# Approximate values from a learned model (not simulated directly)

Within ML-r²SCAN, monoclinic RuAsP(121) (space group #10) (from the bulk band edges) is found to have a VBM depth below vacuum of 5.3 eV. Within ML-r²SCAN, the (0001) surface of Ga3RhO6 (space group R3) is found to have an E_surf of 1.2 J m-2.